{"compound": "rhombohedral Gd3 O6 Ru1", "space_group": "#148", "method": "ML-r²SCAN, quasi-harmonic to first order", "αV/3 at 300 K (r2SCAN) [10⁻⁶/K]": 7.5}
{"compound": "Cs16Hg6Te8Se3S3", "space_group": "P4/mmm", "system": "(103) surface, from the bulk band edges", "method": "ML-HSE06", "ionisation energy [eV]": 3.80}
{"compound": "triclinic B1 Mo3 N5", "space_group": "#2", "system": "(010) surface plane", "method": "ML-r2SCAN", "work function φ [eV]": 4.29}
{"compound": "crystalline Mo3TiN4/a-HfSiO4, with 2 interfacial O atoms per nm²", "method": "ML-r2SCAN", "remark": "a learned potential made the glass; this method failed a lab check", "effective workfunction Φ_eff [eV]": 4.76}
{"compound": "junction between gallium antimonide and In0.9375Al0.0625As0.875Sb0.125, (001) orientation, at the in-plane lattice constant of ZnTe", "method": "ML-HSE06 + spin-orbit coupling", "remark": "this method failed a lab check", "electron barrier from GaSb into In0.9375Al0.0625As0.875Sb0.125 [eV]": -0.85}
{"compound": "monoclinic Cd3 Mg1 Os1 Pt5 Se2", "space_group": "#8", "method": "ML-r2SCAN", "heat of formation [eV atom⁻¹]": -0.33}
{"compound": "monoclinic Cs2 In2 Pa2 Rb8 S13", "space_group": "#15", "method": "ML-r²SCAN+rVV10", "predicted band gap Eg [eV]": 2.07}
{"compound": "monoclinic Ag2 Ge1 Hg1 S4", "space_group": "#7", "system": "substitutional lanthanum on the mercury site (LaHg), in the growth environment that most promotes this defect", "method": "ML-r²SCAN with HSE06 band edges", "remark": "further charges may be stable", "defect formation energy at mid-gap [eV]": 0.83}
{"compound": "TiRu(100)/hexagonal gallium nitride (11-20) stack", "method": "ML-r²SCAN+rVV10", "remark": "this method failed a lab check", "work of separation [J m⁻²]": 3.44}
{"compound": "Ta4GeC2S", "space_group": "P-421m", "method": "ML-r2SCAN", "heat of formation [eV atom⁻¹]": -0.65}
{"compound": "Hf2Ta2O9", "space_group": "P21/c", "method": "ML-r2SCAN", "hole effective mass [m₀]": 3.9}
{"compound": "cubic Mn2 Si1", "space_group": "#225", "system": "(111) surface plane", "method": "ML-r2SCAN", "γ_surf [J m⁻²]": 1.35}
{"compound": "Pnma PtSi(101) on Pm-3m BaZrO3(100)", "method": "ML-r²SCAN+rVV10 with HSE06 band edges", "remark": "this method failed a lab check", "barrier height ΦBn [eV]": 1.55}
{"compound": "film of silver(111) on iridium oxide (110)", "method": "ML-r²SCAN+rVV10", "remark": "this method failed a lab check", "work of separation [J m⁻²]": 1.82}
{"compound": "Mg0.47Ge0.31Ba0.22O1.31 glass", "method": "ML-r²SCAN+rVV10", "remark": "a learned potential made the glass", "material density [g cm⁻³]": 4.26}
{"compound": "tetragonal Co1 Mn1 O6 Sb1", "space_group": "#102", "method": "ML-HSE06", "ε∞": 6.20}